Neural-network predictions for materials that may not exist.

With ML-r2SCAN meta-GGA, we obtain for Ba4La3Cu3Pd9 (R-3m) a transverse speed of sound of 1.61 km s⁻¹.
Calculations on Se4Ag2GeAl (#166) with ML-r2SCAN meta-GGA yield a transverse speed of sound of 1.88 km s⁻¹.
Calculations on VMo2Si4 (#190) with ML-r2SCAN meta-GGA yield a transverse speed of sound of 4.89 km s⁻¹.
With ML-r2SCAN meta-GGA, we obtain for La2MgRh8 (P4/mmm) a transverse speed of sound of 2.23 km s⁻¹.
With ML-r2SCAN meta-GGA, we obtain for ZnAl2Se2O2 (Cmcm) a transverse speed of sound of 2.83 km s⁻¹.
Calculations on HfUIr2Ge4 (#187) with ML-r2SCAN meta-GGA yield a transverse speed of sound of 2.14 km s⁻¹.
With ML-r2SCAN meta-GGA, we obtain for Y9C40 (#164) a transverse speed of sound of 4.85 km s⁻¹.
Calculations on Ti5InAl4 (#83) with ML-r2SCAN meta-GGA yield a transverse speed of sound of 4.13 km s⁻¹.